orthorhombic Ga₄PtY (space group Cmcm) by ML-r2SCAN meta-GGA -> first moment of the normalized phonon density of states 135 cm^-1
monoclinic GeMg₄N₄ (space group P2₁/c) by ML-r2SCAN meta-GGA -> h⁺ polaron eff. mass 4.3 mₑ